Surrogate-model predictions

We ran estimated r2SCAN+rVV10 on a LaCuO₂ (011̄2)/MgGeAs₂ (100) junction and found that its work of separation is 1.1 J/m².

We ran estimated r2SCAN+rVV10 on a Sn (110)/1T'-MoTe₂ (001) junction and found that its work of separation is 0.5 J/m².

When a Cs (110)/Al (111) junction is calculated with estimated r2SCAN+rVV10, the work of separation is 0.7 J/m².

We ran estimated r2SCAN+rVV10 on a Pb (100)/Ti₂O (0001) junction and found that its work of separation is 2.2 J/m².

We ran estimated r2SCAN+rVV10 on a LuMg (110)/Y₃Ge₅ (010) junction and found that its work of separation is 2.1 J/m².

When a PtSi (100)/BeSiN₂ (100) junction is calculated with estimated r2SCAN+rVV10 (remark: this method failed a lab check: work of separation), the work of separation is 2.6 J/m².

We ran estimated r2SCAN+rVV10 on a ZrRh₃ (100)/ZrSe₃ (001) junction (remark: this method failed a lab check: work of separation) and found that its work of separation is 2.2 J/m².

When a Be (0001)/Li₂S (110) junction is calculated with estimated r2SCAN+rVV10 (remark: this method failed a lab check: work of separation), the work of separation is 0.7 J/m².

We ran estimated r2SCAN+rVV10 on a NiCl₂ (0001)/ZnCr₂O₄ (110) junction and found that its work of separation is 0.3 J/m².

We ran estimated r2SCAN+rVV10 on a Nb₃Te (100)/SrHg (100) junction and found that its work of separation is 2.1 J/m².

When a Li (110)/NbGa₃ (112) junction is calculated with estimated r2SCAN+rVV10, the work of separation is 1.9 J/m².

We ran estimated r2SCAN+rVV10 on I-42m V3S(110) on Pm-3n Cr3Si(100) and found that its work of separation is 4.1 J/m².

When a NdMg₂ (111)/Ni₃Sn₄ (100) junction is calculated with estimated r2SCAN+rVV10, the work of separation is 2.9 J/m².

When R-3m Sb(0001) on R-3m RbHoO2(10-14) is calculated with estimated r2SCAN+rVV10 (remark: this method failed a lab check: work of separation), the work of separation is 0.3 J/m².

When Pn-3m SiC2N4(100) on F-43m BeS(100) is calculated with estimated r2SCAN+rVV10, the work of separation is 1.9 J/m².

When Cd(0001) on Mo2N(100) (anti-anatase structure) is calculated with estimated r2SCAN+rVV10 (remark: this method has passed no lab check, and failed one on pairs that react), the work of separation is 1.8 J/m².